Estimates for ideal, clean interfaces

Task: estimate the ML-estimated r2SCAN+rVV10 result for rhombohedral La4Ti3O12(10-14) with a cubic ZrW2(100) overlayer (remark: this method failed a lab check: work of separation).
Answer: ideal work of separation (W_sep) 2.13 J/m^2

Task: estimate the ML-estimated r2SCAN+rVV10 result for hexagonal ZnO(10-10) with an orthorhombic MoGe2(001) overlayer (remark: this method failed a lab check: work of separation).
Answer: ideal work of separation (W_sep) 1.64 J/m^2